Estimates, from a fitted model

# ML-estimated band gap E_g [eV]; ML-estimated Debye temperature [K]; ML-estimated elastic modulus [gigapascals]; ML-estimated average volume per atom [Å³/atom]; ML-estimated formation energy [eV/atom]
rhombohedral KBe$_{1.75}$Cu$_{0.25}$BO$_3$F$_2$ (R32): 4.06 470 78 12.08 -2.9
CsMgBr3: 6.54 140 18 33.1 -2.0
BaCu3In0.95Ga0.05S4: 1.92 270 70 21.1 -0.9
InNi2SbTe4: 0.45 190 59 25.1 -0.28
K$_4$Ag$_9$(BiS$_3$)$_4$: 1.44 170 34 24.0 -0.49
MnMoSb0.16N1.84: 0.80 500 270 10.81 -0.52
Cd1.92Zn0.08Sn2SbP3: 0.83 250 68 26.9 -0.14
Sr2ZnSi2S6O: 4.31 320 64 22.1 -1.7
Lu$_2$Zr$_2$O$_7$: 4.74 500 240 12.80 -3.8
RbH2(NO3)3: 4.40 240 19 12.77 -0.68
Cr0.96Lu0.04Cl3: 2.25 250 37 22.2 -1.5
SmBaAsS: 1.39 260 80 29.3 -2.0
Ag$_2$SiTe$_3$: 0.88 150 34 29.2 -0.13
KBa$_6$Co$_3$Os$_3$O$_{21}$: 0.70 300 110 14.11 -2.1
rhombohedral FeSb$_{0.2}$P$_{0.8}$Se$_3$ (R$\bar{3}$): 1.00 200 45 22.9 -0.30
R-3m NaGa0.9Al0.1Se2: 2.72 200 36 24.4 -1.0
K$_3$InO$_3$: 3.06 280 45 19.78 -1.7
orthorhombic Bi$_{0.37}$In$_{1.63}$O$_3$ (Pnma): 2.93 390 170 12.86 -1.7
cubic Pb$_{0.15}$Hg$_{0.85}$Cr$_2$Se$_4$ (Fd$\bar{3}$m): 0.69 200 66 22.2 -0.60
KSnAsS$_4$: 2.11 190 26 26.6 -0.65
La(CsS)3: 3.50 150 25 37.0 -1.8
ErCrS3: 1.11 350 120 18.39 -1.6
K$_{0.5}$Rb$_{0.5}$O$_2$: 1.83 200 21 19.64 -1.0
Bi$_6$SO$_{12}$: 3.13 220 64 15.52 -1.3